Approximate values from a learned model.

ML-r2SCAN gives the (001) surface of C10H20O7 (P-1) a surface energy per unit area of 0.09 J m⁻².